Surrogate-model predictions for possibly hypothetical materials (not calculations)

With ML-r2SCAN meta-GGA, we obtain for YCo6As4 (space group No. 187) a modulus of elasticity in shear of 85 GPa.

Calculations on Sr2GaMoO6 (space group I4/m) with ML-r2SCAN+U yield a modulus of elasticity in shear of 82 GPa.

With ML-r2SCAN+U, we obtain for Pd3Ni3(AsO4)4 (space group P21/c) a modulus of elasticity in shear of 47.0 GPa.

Calculations on CsNa2P (space group No. 59) with ML-r2SCAN+rVV10 yield a modulus of elasticity in shear of 8.9 GPa.

With ML-r2SCAN meta-GGA, we obtain for Na5TaC3O10 (space group No. 33) a modulus of elasticity in shear of 24.2 GPa.

Calculations on La2OSe2 (space group No. 72) with ML-r2SCAN meta-GGA yield a modulus of elasticity in shear of 29.1 GPa.

Calculations on Ba2Ca2Zn5Ag11Pd2 (space group Cm) with ML-r2SCAN meta-GGA yield a modulus of elasticity in shear of 20.1 GPa.

Calculations on Ba35MgO36 (space group No. 156) with ML-r2SCAN meta-GGA yield a modulus of elasticity in shear of 28.1 GPa.

Calculations on ZnSn3Br8 (space group No. 166) with ML-r2SCAN+rVV10 yield a modulus of elasticity in shear of 7.5 GPa.

With ML-r2SCAN meta-GGA, we obtain for Ca2RhPdSn4 (space group Amm2) a modulus of elasticity in shear of 32.5 GPa.

Calculations on MgHgCd2Se4 (space group I-42m) with ML-r2SCAN meta-GGA yield a modulus of elasticity in shear of 15.2 GPa.

Calculations on InSbSe3 (space group No. 160) with ML-r2SCAN+rVV10 yield a modulus of elasticity in shear of 16.7 GPa.

Calculations on FeAg3 (space group No. 164) with ML-r2SCAN meta-GGA yield a modulus of elasticity in shear of 34.0 GPa.

Calculations on ThMn4Si2 (space group No. 58) with ML-r2SCAN meta-GGA yield a modulus of elasticity in shear of 73 GPa.

With ML-r2SCAN+U, we obtain for CaHf6O11 (space group No. 11) a modulus of elasticity in shear of 94 GPa.

Calculations on PtRhO2 (space group No. 194) with ML-r2SCAN meta-GGA yield a modulus of elasticity in shear of 75 GPa.